Estimated by a model fitted to DFT

{"compound": "wurtzite ZnO", "space_group": "P63mc", "system": "C on Zn's site next to a vacancy of Zn", "method": "ML-estimated HSE06", "binding energy (positive if they attract) (C_Zn(+2) + v_Zn(0) → C_Zn–v_Zn(+2)) [eV]": 1.44}
{"compound": "polar orthorhombic HfO2", "system": "Mn on Hf's site next to N on O's site", "method": "ML-estimated HSE06", "binding energy of the neutral pair [eV]": 0.89}